- P63/mmc NbSe2(0001) on I41/amd TiO2(101): ML-r2SCAN+rVV10 with HSE06 band edges (remark: this method failed a lab check) Schottky barrier Φn 0.97 eV
- P-6m2 NbN(10-10) on top of Pmc21 AlInN2(100) [wurtzite (11-20)]: ML-r2SCAN+rVV10 with HSE06 band edges (remark: this method failed a lab check) Schottky barrier Φn 0.42 eV
- P63/mmc Ru(10-11) on F-43m MnSe(111)A, fit 3: ML-r2SCAN+rVV10 with HSE06 band edges (remark: this method failed a lab check) Schottky barrier Φn 1.48 eV
- R-3c LaCuO3(10-14) on top of F-43m GaN(110): ML-r2SCAN+rVV10 with HSE06 band edges (remark: this method failed a lab check) Schottky barrier Φn 2.20 eV
- P21/m TaSe3(10-1) on R-3m NaScO2(10-14), fit 2: ML-r2SCAN+rVV10 with HSE06 band edges (remark: this method failed a lab check) Schottky barrier Φn 4.41 eV
- I4/mcm Cr5B3(112) on top of Ia-3 La2O3(110): ML-r2SCAN+rVV10 with HSE06 band edges (remark: this method failed a lab check) Schottky barrier Φn 1.16 eV
- Pm-3m Ti3InN(110) on top of P3121 GaAsO4(01-12): ML-r2SCAN+rVV10 with HSE06 band edges (remark: this method failed a lab check) Schottky barrier Φn 0.61 eV
- Fddd TiSi2(001) on top of Pm-3m SrTiO3(100): ML-r2SCAN+rVV10 with HSE06 band edges (remark: this method failed a lab check) Schottky barrier Φn 0.34 eV
- R-3m Bi(0001) on P42/mnm MgF2(100): ML-r2SCAN+rVV10 with HSE06 band edges (remark: this method failed a lab check) Schottky barrier Φn 2.22 eV
- I41md NbP(001) on top of F-43m VFeSb(110): ML-r2SCAN+rVV10 with HSE06 band edges (remark: this method failed a lab check) Schottky barrier Φn 0.70 eV
- Fd-3m YIr2(111) on I-43d Bi4Ge3O12(100): ML-r2SCAN+rVV10 with HSE06 band edges (remark: this method failed a lab check) Schottky barrier Φn 1.59 eV
- Fm-3m LaMg3(111) on top of P63/mmc MoS2(0001): ML-r2SCAN+rVV10 with HSE06 band edges (remark: this method failed a lab check) Schottky barrier Φn 0.45 eV
- Fm-3m Au(111) on top of R-3m CaCN2(01-12): ML-r2SCAN+rVV10 with HSE06 band edges (remark: this method failed a lab check) Schottky barrier Φn 3.39 eV
- P-3m1 Sb2Te(0001) on Fd-3m C(110), fit 3: ML-r2SCAN+rVV10 with HSE06 band edges (remark: this method failed a lab check) Schottky barrier Φn 3.92 eV
- Pnma Ni2Si(101) on Pmc21 AlGaN2(110) [wurtzite (10-10)], fit 3: ML-r2SCAN+rVV10 with HSE06 band edges (remark: this method failed a lab check) Schottky barrier Φn 2.00 eV
- Fd-3m LiZn(111) on top of Ia-3 Tm2O3(110): ML-r2SCAN+rVV10 with HSE06 band edges (remark: this method failed a lab check; 4f levels left out) Schottky barrier Φn 1.62 eV
- Pbcn W2C(101) on top of P42/nmc ZrO2(101), coincidence cell 2: ML-r2SCAN+rVV10 with HSE06 band edges (remark: this method failed a lab check) Schottky barrier Φn 1.71 eV
- P63/mmc Mg(10-11) on top of Fm-3m CsF(110): ML-r2SCAN+rVV10 with HSE06 band edges (remark: this method failed a lab check) Schottky barrier Φn 1.29 eV
- P63/mmc WB2(0001) on top of R-3m Cs2O(0001): ML-r2SCAN+rVV10 with HSE06 band edges (remark: this method failed a lab check) Schottky barrier Φn 1.73 eV
- Pm-3m Ni3Si(111) on top of R3m Ga3PO7(11-20): ML-r2SCAN+rVV10 with HSE06 band edges (remark: this method failed a lab check) Schottky barrier Φn 1.93 eV
- Im-3m Cr(111) on top of Fm-3m K2Pt(111): ML-r2SCAN+rVV10 with HSE06 band edges (remark: this method failed a lab check) Schottky barrier Φn -0.05 eV
- Fd-3m LaRh2(100) on top of C2/c Y2SiO5(11-1): ML-r2SCAN+rVV10 with HSE06 band edges (remark: this method failed a lab check) Schottky barrier Φn 1.89 eV
- Fd-3m LaRh2(110) on Pmc21 AlGaN2(100) [wurtzite (11-20)]: ML-r2SCAN+rVV10 with HSE06 band edges (remark: this method failed a lab check) Schottky barrier Φn 2.11 eV
- Fm-3m Ag(111) on top of Pm-3m Ca3PN(100), coincidence cell 4: ML-r2SCAN+rVV10 with HSE06 band edges (remark: this method failed a lab check) Schottky barrier Φn 1.42 eV